Estimates, from a fitted model

Columns: ML-estimated low-frequency dielectric constant; ML-estimated formation enthalpy [eV/atom]; ML-estimated thermal conductivity κ [W/m·K]; ML-estimated Debye temperature [K]; ML-estimated high-frequency dielectric constant
ScNdSe3: 21.5, -2.05, 1.24, 258, 8.5
Ba5CoSb2Ru2O15: 20.7, -2.29, 1.99, 359, 5.2
Sr0.1Ba1.9NdNbO6: 43.3, -3.34, 1.74, 369, 4.49
SrCO2.95S0.05 (Pnma, #62): 8.3, -2.54, 1.22, 410, 2.74
P0.98I0.02F5: 3.28, -2.69, 1.61, 193, 1.70
Sc4NdRb3O9: 16.1, -3.28, 2.05, 422, 3.61
Sn2Mo0.9Ir0.1O6: 21.4, -1.92, 8.6, 499, 4.91
Sr1.5Ca0.5TbNbOs0.018O6.036: 28.4, -3.38, 1.70, 459, 4.24